Machine-learning estimates, not calculations

Q: What does surrogate r2SCAN+rVV10 give for P4132 Mo3Al2C(110) on Pnma ScAlO3(100) (remark: this method failed a lab check: work of separation)?
A: The W_sep is 1.98 J/m2.

Q: What does surrogate r2SCAN+rVV10 give for orthorhombic Cs₂S₃(110) with an orthorhombic NiSi(011) overlayer (remark: this method failed a lab check: work of separation)?
A: The W_sep is 0.68 J/m2.

Task: estimate the surrogate r2SCAN+rVV10 result for orthorhombic BaCl₂(001) with a trigonal AgScSe₂(10-12) overlayer.
Answer: W_sep 0.52 J/m2

Q: What does surrogate r2SCAN+rVV10 give for rhombohedral CaCN₂(01-12) with an orthorhombic HfSi₂(021) overlayer (remark: this method failed a lab check: work of separation)?
A: The W_sep is 0.68 J/m2.